Estimates for ideal, clean interfaces

At the ML-r2SCAN+rVV10 level, a cubic BaZrO3(100)/orthorhombic RuAs2(101) junction shows a W_sep of 1.4 J m⁻².

According to ML-r2SCAN+rVV10, a cubic PdCu3(100)/trigonal Ag2BaS2(0001) junction (remark: this method failed a lab check: work of separation) has a W_sep of 1.6 J m⁻².

At the ML-r2SCAN+rVV10 level, a fcc Pd(100)/orthorhombic CaCl2(100) junction (remark: this method failed a lab check: work of separation) shows a W_sep of 0.7 J m⁻².

According to ML-r2SCAN+rVV10, Na(110) on a berlinite-type GaPO4(01−12) substrate (remark: this method failed a lab check: a work of adhesion's change between two substrates) has a W_sep of 1.6 J m⁻².

According to ML-r2SCAN+rVV10, a NaCl-type NdTe(100)/B1 KI(100) junction (remark: this method failed a lab check: work of separation) has a W_sep of 0.2 J m⁻².

According to ML-r2SCAN+rVV10, a cubic LaRh2(111)/fcc Pd(110) junction has a W_sep of 3.9 J m⁻².

At the ML-r2SCAN+rVV10 level, P63/mmc VP(10-10) on Pm-3m SrMg(110) shows a W_sep of 1.9 J m⁻².

According to ML-r2SCAN+rVV10, Cmcm ScSi(111) on Pm-3m Sr3SnO(100) has a W_sep of 1.3 J m⁻².